Estimated by a model fitted to DFT

Ta diffusing interstitially in Ge [Fd-3m] (diamond-cubic, 2+ charge state) was studied in ML-estimated DFT (r2SCAN), where its migration barrier equals 1.72 eV.